Machine-learning estimates, not calculations

With ML-predicted DFT-HSE06, we obtain for Al at a substitutional site next to Cl at an interstitial site in Si a complex binding energy (neutral defects, positive means attraction) of 2.07 eV.

With ML-DFT-HSE06, we obtain for an Al dopant on a Si site next to a Sb dopant on a C site in 4H-SiC a complex binding energy (Al_Si^0 + Sb_C^2+ ⇌ (Al_Si–Sb_C)^2+, positive means attraction) of 1.28 eV.

Calculations on W on Hf's site next to Zr on Hf's site in HfO2 [Pca21] with surrogate DFT-HSE06 (remark: shallow levels aren't counted) yield a (2+/+) thermodynamic transition level below the conduction band edge of 3.09 eV.

With estimated DFT-HSE06, we obtain for a Cl dopant on a N site next to a Sn dopant on a Ga site in GaN a complex binding energy (Cl_N^0 + Sn_Ga^+ ⇌ (Cl_N–Sn_Ga)^+, positive means attraction) of 0.42 eV.

With ML-estimated DFT-HSE06, we obtain for interstitial Cu next to interstitial F in α-quartz SiO2 [P3221] (remark: shallow levels aren't counted) a (+/0) thermodynamic transition level below the conduction band edge of 5.25 eV.

Calculations on Br hopping between interstitial positions in bixbyite Sc2O3 [Ia-3] (-1 charge state) with surrogate DFT-HSE06 yield a migration barrier of 1.71 eV.

Calculations on Si on Al's site next to interstitial N in theta-Al2O3 [C2/m] with surrogate DFT-HSE06 yield a complex binding energy (Si_Al^- + N_i^- ⇌ (Si_Al–N_i)^2-, positive means attraction) of 0.38 eV.

Calculations on an As dopant on a N site next to Co at an interstitial site in AlN with ML-predicted DFT-HSE06 yield a complex binding energy (As_N^0 + Co_i^2+ ⇌ (As_N–Co_i)^2+, positive means attraction) of 0.51 eV.